CaFe2B2 (Fddd), (111) surface
functional: ML-r²SCAN
surface formation energy: 1.52 J/m2

KCu2Ag3O4 (Immm), (011) surface
functional: ML-r²SCAN
surface formation energy: 0.65 J/m2

CdZnSiTe4 (I-4), (100) surface
functional: ML-r²SCAN
surface formation energy: 0.36 J/m2

monoclinic CsAgSnS₃ (#11), (101̄) facet
functional: ML-r²SCAN
surface formation energy: 0.20 J/m2

tetragonal KGa₃Ge (#107), (110) facet
functional: ML-r2SCAN+rVV10
surface formation energy: 0.74 J/m2

tetragonal BaMn₈Hg₁₆Zn₇S₃₂ (#121), (102) facet
functional: ML-r²SCAN
surface formation energy: 0.40 J/m2

monoclinic K₃NaZn₁₂O₁₄ (#6), (104̄) facet
functional: ML-r2SCAN+rVV10
surface formation energy: 0.99 J/m2

U4Os7Be6 (Im-3m), (211) surface
functional: ML-GGA-PBEsol
surface formation energy: 2.40 J/m2

rhombohedral Rb₆LaSb₃ (#166), (0001) facet
functional: ML-r²SCAN
surface formation energy: 0.17 J/m2

orthorhombic LiHf₂N₃ (#70), (010) facet
functional: ML-r²SCAN
surface formation energy: 1.36 J/m2

rhombohedral PrRhS₃ (#148), (213̄4) facet
functional: ML-r²SCAN
surface formation energy: 0.76 J/m2

monoclinic Ba₂Ga₂Bi₇Sb₂ (#8), (001) facet
functional: ML-r²SCAN
surface formation energy: 0.28 J/m2

AgTa6S8 (R-3), (3-1-21) surface
functional: ML-r²SCAN
surface formation energy: 0.90 J/m2

monoclinic Ti₃Ge₂Si₂ (#12), (201̄) facet
functional: ML-r²SCAN
surface formation energy: 1.32 J/m2

triclinic Sr₈CrSn₇O₂₄ (#2), (120) facet
functional: ML-r²SCAN
surface formation energy: 1.35 J/m2

orthorhombic Mn₃Ni₂RhGa₃ (#38), (010) facet
functional: ML-r²SCAN
surface formation energy: 1.64 J/m2

monoclinic LiScCr₂O₈ (#15), (130) facet
functional: ML-r2SCAN+rVV10
surface formation energy: 0.55 J/m2

triclinic Fe₇Ga₁₂ (#2), (11̄1) facet
functional: ML-r²SCAN
surface formation energy: 1.30 J/m2

trigonal RbMg₄Ag₃Sb₄ (#147), (112̄2) facet
functional: ML-r2SCAN+rVV10
surface formation energy: 0.57 J/m2

orthorhombic Ta₂Ni₃Te₈ (#55), (010) facet
functional: ML-r2SCAN+rVV10
surface formation energy: 0.21 J/m2

hexagonal TaFeB (#194), (202̄3) facet
functional: ML-r²SCAN
surface formation energy: 3.22 J/m2

orthorhombic SrCa₂N₂ (#73), (111) facet
functional: ML-r2SCAN+U
surface formation energy: 0.78 J/m2

orthorhombic NbNi₆B₄IrRu (#59), (001) facet
functional: ML-r²SCAN
surface formation energy: 2.49 J/m2

monoclinic RhMgI₅ (#4), (031) facet
functional: ML-r²SCAN
surface formation energy: 0.10 J/m2

rhombohedral Ti₂VMo₂ (#166), (112̄0) facet
functional: ML-r²SCAN
surface formation energy: 2.37 J/m2

Mg2CuAlO4 (P4/mmm), (102) surface
functional: ML-r²SCAN
surface formation energy: 1.29 J/m2

monoclinic C₁₅H₁₆O₂ (#4), (001) facet
functional: ML-r2SCAN+rVV10
surface formation energy: 0.09 J/m2

orthorhombic NbRuB (#51), (101) facet
functional: ML-r2SCAN+rVV10
surface formation energy: 3.31 J/m2

TiRhGa3 (Pnma), (001) surface
functional: ML-r²SCAN
surface formation energy: 1.40 J/m2

tetragonal ScMn₄Ru₈ (#123), (111) facet
functional: ML-r²SCAN
surface formation energy: 2.37 J/m2

tetragonal YSc₂Au₃ (#123), (114) facet
functional: ML-r²SCAN
surface formation energy: 1.24 J/m2

orthorhombic Mg₂In₅Ag₃As₅ (#69), (111) facet
functional: ML-GGA-PBEsol
surface formation energy: 0.49 J/m2